Q: What does ML-r2SCAN give for rhombohedral aluminum fluoride(01-12) surface in R-3c?
A: The ionization energy is 10.06 eV.

Q: What does ML-r2SCAN give for the Ga_Ta–Ta_Ga double antisite in orthorhombic TaGaSr4O8 in Cmmm (charge: 0)?
A: The energy to exchange two nearby atoms is 0.57 eV.

Task: estimate the ML-r²SCAN+rVV10 result for monoclinic Pd7Se2(100) grown on rhombohedral Sb(0001) (remark: this method failed a lab check).
Answer: work of separation 1.74 J/m²

Q: What does ML-PBEsol give for cubic Pt4Ga2ScZr in Fm-3m?
A: The phonon-limited resistivity at 300 K is 51 μΩ cm.

Q: What does ML-r²SCAN+rVV10 give for Te2IrSe3O12 in P21/c?
A: The mean electron effective mass is 9.0 m_e.

Task: estimate the ML-r²SCAN+rVV10 result for amorphous Ba56Y44 oxide (remark: a learned potential made the glass).
Answer: formation energy -3.29 eV/atom

Q: What does ML-PBEsol give for rhombohedral AuY8As3Te4 in R-3m?
A: The estimated band gap is 0.00 eV.

Q: What does ML-r²SCAN+rVV10 with HSE06 band edges give for I4/mmm In(101) on P31c Si3N4(10-10) (remark: this method failed a lab check)?
A: The electron barrier is 4.07 eV.

Q: What does ML-r²SCAN+rVV10 with HSE06 band edges give for the rhombohedral Ba3As2O8(01-12)/tetragonal InGaP2(112) [zincblende (110)] interface?
A: The valence offset (film less substrate) is -3.32 eV.

Q: What does ML-r²SCAN+rVV10 give for (SnO2)0.482(ZnO)0.341(Ga2O3)0.176 glass (remark: a learned potential made the glass)?
A: The formation energy is -1.78 eV/atom.

Q: What does ML-r²SCAN+rVV10 give for CuPd(110) on Sc-terminated ScB2(11−21) (remark: this method failed a lab check)?
A: The work of separation is 3.02 J/m².

Q: What does ML-r²SCAN+rVV10 give for 2L-Ta2PtS6 (remark: this method failed a lab check)?
A: The work of separation is 0.342 J/m².